Machine-learning estimates.

RhSbS3 (space group Pnma, orthorhombic), sulfur-site zinc
functional: ML-DFT-HSE06
remark: further charges may be stable
(0/−) acceptor level above the valence band: 0.72 eV

RbBiNb4O12 (space group R3, rhombohedral), vacancy on the niobium sublattice
functional: ML-r²SCAN with HSE06 band edges
remark: further charges may be stable
(0/−) acceptor level above the valence band: 1.42 eV

In2SnO5 (space group Cmcm), Ir on Sn's site
functional: ML-DFT-HSE06
remark: further charges may be stable
(0/−) acceptor level above the valence band: 2.62 eV

Hf3PdO8 (space group P-1, triclinic), vacancy on the hafnium sublattice
functional: ML-DFT-HSE06
remark: further charges may be stable
(0/−) acceptor level above the valence band: 1.21 eV

Sr2LaAg5S6 (space group C2/m, monoclinic), strontium-on-lanthanum antisite
functional: ML-DFT-HSE06
remark: further charges may be stable
(0/−) acceptor level above the valence band: 0.01 eV

Cu2O (space group Pn-3m), Fe on Cu's site
functional: ML-DFT-HSE06
remark: further charges may be stable
(0/−) acceptor level above the valence band: 2.03 eV

Ag2GeTe2S (space group Cmc2_1, orthorhombic), tellurium-site nitrogen
functional: ML-r²SCAN+rVV10 with HSE06 band edges
remark: further charges may be stable
(0/−) acceptor level above the valence band: 0.06 eV

Sr2Bi2O2Se3 (space group C2/m), Li on Sr's site
functional: ML-DFT-HSE06
remark: further charges may be stable
(0/−) acceptor level above the valence band: 0.00 eV

CuIn3P2S2 (space group P-4m2, tetragonal), phosphorus-site carbon
functional: ML-DFT-HSE06
remark: further charges may be stable
(0/−) acceptor level above the valence band: 0.05 eV

Cu2LiGaO4 (space group P-6c2), Cu on Li's site
functional: ML-DFT-HSE06
remark: further charges may be stable
(0/−) acceptor level above the valence band: 2.51 eV

CdIn3SiAgTe8 (space group P1, triclinic), vacancy on the tellurium sublattice
functional: ML-DD-RSH-CAM
remark: further charges may be stable
(0/−) acceptor level above the valence band: 1.38 eV

AlAs (space group F-43m, cubic), aluminum-site cobalt
functional: ML-DFT-HSE06
remark: further charges may be stable
(0/−) acceptor level above the valence band: 0.36 eV

Ba4Sn3O10 (space group I4/mmm, tetragonal), oxygen-site nitrogen
functional: ML-DFT-HSE06
remark: further charges may be stable
(0/−) acceptor level above the valence band: 2.24 eV

Cd2SnSiP4 (space group I-4, tetragonal), cadmium-site lithium
functional: ML-r²SCAN with HSE06 band edges
remark: further charges may be stable
(0/−) acceptor level above the valence band: 0.03 eV

GaN (space group P6_3mc, hexagonal), gallium-site magnesium
functional: ML-DFT-HSE06
remark: further charges may be stable
(0/−) acceptor level above the valence band: 0.22 eV

ordered HgSe1.5S0.5 (space group P2_1, monoclinic), sulfur-site oxygen
functional: ML-r²SCAN+rVV10 with HSE06 band edges
remark: further charges may be stable
(0/−) acceptor level above the valence band: 1.27 eV

Ti2Co2GeTe (space group Cmm2), Co vacancy
functional: ML-DFT-HSE06
remark: further charges may be stable
(0/−) acceptor level above the valence band: 1.12 eV

RbZnF3 (space group Pnma), F vacancy
functional: ML-DFT-HSE06
remark: further charges may be stable
(0/−) acceptor level above the valence band: 5.63 eV

K18BiP5 (space group P-6m2, hexagonal), phosphorus-site oxygen
functional: ML-DFT-HSE06
remark: further charges may be stable
(0/−) acceptor level above the valence band: 1.12 eV

Mg2GaPN4 (space group Pmn2_1, orthorhombic), magnesium-site zinc
functional: ML-DD-RSH-CAM
remark: further charges may be stable
(0/−) acceptor level above the valence band: 4.78 eV

SrWO4 (space group P4/nbm, tetragonal), vacancy on the oxygen sublattice
functional: ML-DD-RSH-CAM
remark: further charges may be stable
(0/−) acceptor level above the valence band: 6.54 eV

AgZnBSe3 (space group I212121), Zn vacancy
functional: ML-r²SCAN with HSE06 band edges
remark: further charges may be stable
(0/−) acceptor level above the valence band: 0.31 eV

BP (space group P6_3mc, hexagonal), phosphorus-site carbon
functional: ML-DFT-HSE06
remark: further charges may be stable
(0/−) acceptor level above the valence band: 0.06 eV

Sc10Se19 (space group P42/n), N on Se's site
functional: ML-r²SCAN+rVV10 with HSE06 band edges
remark: further charges may be stable
(0/−) acceptor level above the valence band: 0.03 eV